Estimates for ideal, clean interfaces

- MnIr(110) (P4/mmm) covered by YH$_2$(110) (Fm$\bar{3}$m): ML-predicted r2SCAN+rVV10 W$_{sep}$ 2.58 J/m^2
- Fm-3m HfC(100) on Pnma BaSi2O5(100): ML-predicted r2SCAN+rVV10 (remark: this method failed a lab check: work of separation) W$_{sep}$ 0.38 J/m^2
- SrMg$_2$N$_2$(10$\bar{1}$1) (P$\bar{3}$m1) covered by YZn(100) (Pm$\bar{3}$m): ML-predicted r2SCAN+rVV10 (remark: this method failed a lab check: work of separation) W$_{sep}$ 1.52 J/m^2
- InP(111)B (F$\bar{4}$3m) covered by HoRh(111) (Pm$\bar{3}$m): ML-predicted r2SCAN+rVV10 (remark: this method failed a lab check: work of separation) W$_{sep}$ 3.21 J/m^2
- P21/m ZrTe3(001) on Fd-3m ZnFe2O4(100): ML-predicted r2SCAN+rVV10 (remark: this method failed a lab check: work of separation) W$_{sep}$ 0.52 J/m^2
- BaAg$_5$(0001) (P6/mmm) covered by LaGa$_2$(0001) (P6/mmm): ML-predicted r2SCAN+rVV10 W$_{sep}$ 1.82 J/m^2
- P63/mmc Nb2AlC(0001) on Fm-3m TbAs(100): ML-predicted r2SCAN+rVV10 W$_{sep}$ 2.59 J/m^2
- NbAs(001) (I4$_1$md) covered by ScSi(010) (Cmcm): ML-predicted r2SCAN+rVV10 W$_{sep}$ 3.04 J/m^2
- Ni(001)/MnP-type NiSi(111): ML-predicted r2SCAN+rVV10 (remark: this method has passed no lab check, and failed one on pairs that react) W$_{sep}$ 4.38 J/m^2
- TiSi$_2$(111) (Fddd) covered by Ru(10$\bar{1}$1) (P6$_3$/mmc): ML-predicted r2SCAN+rVV10 W$_{sep}$ 4.64 J/m^2
- CdSnP$_2$(110) (I$\bar{4}$2d) covered by PtAl(110) (P2$_1$3): ML-predicted r2SCAN+rVV10 (remark: this method failed a lab check: work of separation) W$_{sep}$ 1.93 J/m^2
- 6H SiC(10$\bar{1}$0) covered by FeRh(100) (Pm$\bar{3}$m): ML-predicted r2SCAN+rVV10 (remark: this method failed a lab check: work of separation) W$_{sep}$ 4.61 J/m^2
- BaSiN$_2$(010) (Cmce) covered by SrRuO$_3$(100) (Pnma): ML-predicted r2SCAN+rVV10 (remark: this method failed a lab check: work of separation) W$_{sep}$ 1.02 J/m^2
- Cmc21 BaZnF4(010) on I4/mmm Nd2O2Te(103): ML-predicted r2SCAN+rVV10 W$_{sep}$ 0.74 J/m^2
- Sr$_3$SiO(100) (Pnma) covered by Sr$_2$GeSe$_4$(010) (Ama2): ML-predicted r2SCAN+rVV10 W$_{sep}$ 1.52 J/m^2
- LaOF(100) (P4/nmm) covered by Ta$_2$Se$_3$(10$\bar{1}$) (P2$_1$/m): ML-predicted r2SCAN+rVV10 (remark: this method failed a lab check: work of separation) W$_{sep}$ 0.49 J/m^2
- CuAl$_2$(110) (I4/mcm) covered by Ni$_3$S$_2$(10$\bar{1}$1) (R32): ML-predicted r2SCAN+rVV10 W$_{sep}$ 1.8 J/m^2
- Ta$_3$Al$_2$C(100) (P4$_1$32) covered by Li(110) (Im$\bar{3}$m): ML-predicted r2SCAN+rVV10 W$_{sep}$ 2.48 J/m^2
- Pnma TcP3(100) on Pnma SrCaGe(100): ML-predicted r2SCAN+rVV10 W$_{sep}$ 1.32 J/m^2
- Fd-3m ZrW2(110) on P63/mmc NbSe2(0001): ML-predicted r2SCAN+rVV10 W$_{sep}$ 2.57 J/m^2
- R-3m RbLuO2(10-14) on Cmcm KCuO2(110): ML-predicted r2SCAN+rVV10 W$_{sep}$ 0.52 J/m^2
- P-3m1 HfTe2(0001) on Pm-3m YPt3(111): ML-predicted r2SCAN+rVV10 W$_{sep}$ 1.18 J/m^2
- Ag$_3$Sn(100) (Pmmn) covered by Au(110) (Fm$\bar{3}$m): ML-predicted r2SCAN+rVV10 W$_{sep}$ 2.11 J/m^2
- TlI(010) (Cmcm) covered by Pt$_2$Te$_3$(0001) (R$\bar{3}$m): ML-predicted r2SCAN+rVV10 (remark: this method failed a lab check: work of separation) W$_{sep}$ 0.32 J/m^2